Within ML-HSE06 with spin–orbit coupling, the junction between AlAs0.5625Sb0.4375 and ZnS0.1875Se0.8125 on InP(001) (remark: this method failed a lab check) is found to have a hole barrier from the first layer into the second of 0.8 eV.

Within ML-HSE06 with spin–orbit coupling, In0.625Al0.375As0.4375P0.5625/AlP on GaAs(001) (remark: this method failed a lab check) is found to have a hole barrier from the first layer into the second of 0.6 eV.

In0.1875Al0.125Ga0.6875As0.4375P0.5625/Ge0.875Sn0.125 on GaAs(001) was studied in ML-HSE06 with spin–orbit coupling (remark: this method failed a lab check), where its hole barrier from the first layer into the second equals -1.1 eV.

the junction between GaAs and Si on GaAs(001) was studied in ML-HSE06 with spin–orbit coupling (remark: this method failed a lab check), where its hole barrier from the first layer into the second equals 0.1 eV.

In0.9375Al0.0625As0.9375Sb0.0625/In0.5Al0.375Ga0.125As on InP(001) was studied in ML-HSE06 with spin–orbit coupling (remark: this method failed a lab check), where its hole barrier from the first layer into the second equals 0.4 eV.

Within ML-HSE06 with spin–orbit coupling, the junction between Al0.5625Ga0.4375As0.1875Sb0.8125 and Hg0.125Zn0.375Mg0.5Se on GaSb(001) (remark: this method failed a lab check) is found to have a hole barrier from the first layer into the second of 1.3 eV.

In0.3125Al0.6875As0.5625P0.4375/In0.75Al0.25P on GaAs(001) was studied in ML-HSE06 with spin–orbit coupling (remark: this method failed a lab check), where its hole barrier from the first layer into the second equals 0.0 eV.

Within ML-HSE06 with spin–orbit coupling, In0.5Al0.5As/Al0.875Ga0.125As on In0.3125Ga0.6875As(110) (remark: this method failed a lab check) is found to have a hole barrier from the first layer into the second of 0.2 eV.

the junction between In0.125Ga0.875As and AlAs0.75P0.25 on GaAs(001) was studied in ML-HSE06 with spin–orbit coupling (remark: this method failed a lab check), where its hole barrier from the first layer into the second equals 0.7 eV.

Within ML-HSE06 with spin–orbit coupling, In0.25Ga0.75As0.6875Sb0.3125/In0.1875Al0.75Ga0.0625As0.875Sb0.125 on InP(001) (remark: this method failed a lab check) is found to have a hole barrier from the first layer into the second of 0.5 eV.

Within ML-HSE06 with spin–orbit coupling, the junction between Ge and Al0.25Ga0.75As0.625Sb0.375 on GaAs(001) (remark: this method failed a lab check) is found to have a hole barrier from the first layer into the second of 0.2 eV.

Within ML-HSE06 with spin–orbit coupling, the junction between In0.1875Al0.125Ga0.6875As0.875Sb0.125 and AlAs on AlAs0.5625Sb0.4375(001) (remark: this method failed a lab check) is found to have a hole barrier from the first layer into the second of 0.5 eV.

InAs0.3125P0.6875/In0.125Al0.875As0.375Sb0.625 on InAs(001) was studied in ML-HSE06 with spin–orbit coupling (remark: this method failed a lab check), where its hole barrier from the first layer into the second equals -0.3 eV.

Within ML-HSE06 with spin–orbit coupling, the junction between InN and Al0.5Ga0.5As0.375Sb0.625 on InP(001) (remark: this method failed a lab check) is found to have a hole barrier from the first layer into the second of -0.4 eV.

Within ML-HSE06 with spin–orbit coupling, the junction between Al0.0625Ga0.9375As0.625P0.375 and In0.3125Al0.6875As0.5P0.5 on AlAs(001) (remark: this method failed a lab check) is found to have a hole barrier from the first layer into the second of 0.4 eV.

the junction between In0.4375Ga0.5625As0.75P0.25 and In0.4375Al0.5625As on GaAs(001) was studied in ML-HSE06 with spin–orbit coupling (remark: this method failed a lab check), where its hole barrier from the first layer into the second equals 0.2 eV.